Surrogate-model predictions (not first-principles results).

Crystal, Functional, Electron barrier [eV]
interface between Zn(0001) and SrO-terminated SrTiO₃(001) (cubic perovskite type), ML-r²SCAN+rVV10 with HSE06 band edges, 0.8